1. glassy Mg–Si–Ta–La–O (19.6 at.% Mg, 12.9 at.% Si, 5.5 at.% Ta, 1.2 at.% La and 60.9 at.% O): an ML model of a learned potential density 3.9 g/cm³
2. barium(11-22) (P63/mmc): ML-r²SCAN work function 2.4 eV
3. glassy Si–Al–B–O–N (15.2 at.% Si, 13.6 at.% Al, 12.4 at.% B, 37.6 at.% O and 21.2 at.% N): ML-r²SCAN (remark: a learned potential made the glass) static dielectric constant 6.4
4. glassy Si–Al–Sr–O (21.3 at.% Si, 8.2 at.% Al, 7.8 at.% Sr and 62.7 at.% O): ML-HSE06 (remark: a learned potential made the glass) estimated gap with tail states 5.5 eV
5. amorphous Mg51Si43Ti6 oxynitride with 12% N: ML-HSE06 (remark: a learned potential made the glass) estimated gap with tail states 4.1 eV
6. Li2Ni3SiO6 (R-3): ML-r²SCAN electronic permittivity 4.3
7. SrHf on amorphous SiO2: ML-r²SCAN (remark: a learned potential made the glass; this method failed a lab check) effective work function 2.9 eV
8. Cl7INb3 (P3m1): ML-r2SCAN+rVV10, averaged at 300 K mean hole mass 8 mₑ
9. glassy Si–Y–O (23.9 at.% Si, 11.3 at.% Y and 64.8 at.% O): ML-r²SCAN (remark: a learned potential made the glass) estimated gap with tail states 4.7 eV
10. VRu3 (P63/mmc): ML-r2SCAN, from the Fermi surface mean plasma frequency 5.2 eV
11. cubic K2Pt(111) with a cubic SrSe(100) overlayer: ML-r2SCAN+rVV10 with HSE06 band edges valence offset (film less substrate) -0.7 eV
12. hexagonal WS2(0001) with a rhombohedral KLaO2(10-14) overlayer, coincidence cell 2: ML-r2SCAN+rVV10 with HSE06 band edges valence offset (film less substrate) 0.1 eV
13. MnRuO4 (I41md), neutral Mn vacancy, Mn-rich: ML-r²SCAN formation energy 6.8 eV
14. kesterite Cu2ZnSnS4(100) with a cubic BaZrO3(100) overlayer: ML-r2SCAN+rVV10 with HSE06 band edges valence offset (film less substrate) -0.4 eV
15. interface between YZn12 and N-terminated diamond(110): ML-r²SCAN interface energy 5.1 J/m²
16. Fe9Al (P-1), (001) surface: ML-r²SCAN work function 4.2 eV
17. Cs2GaF5 (P4/mmm), (201) surface, from the bulk band edges: ML-r²SCAN ionization potential 7.7 eV
18. Hf3TiO8 (P-1), F on O's site, in the growth that favours it most: ML-r2SCAN with HSE06 band edges (remark: further charges may be stable) formation energy with Fermi level in mid gap -1.0 eV
19. B4Li2O12Y2Zn3 (P-1): ML-r2SCANh estimated band gap 3.7 eV
20. PbHf0.5Sn0.5O3/K0.5Ag0.5SbO3 heterojunction on SrTiO3(001): an ML model of a dielectric-dependent hybrid + SOC (remark: this method failed a lab check) electron barrier from the first layer into the second -2.4 eV
21. AgSe2Y(201) (C2/m), from the bulk band edges: ML-r²SCAN ionization potential 5.4 eV
22. bilayer SnAsHO3: ML-r2SCAN+rVV10 (remark: this method failed a lab check) work of separation 0.33 J/m²
23. rhombohedral scandium fluoride (R-3c): ML-HSE06 electronic permittivity 2.1
24. CSeY2 (R-3m): ML-r²SCAN mean lattice thermal conductivity with one isotope of each element at 300 K by the Boltzmann equation in r2SCAN 10 W/(m K)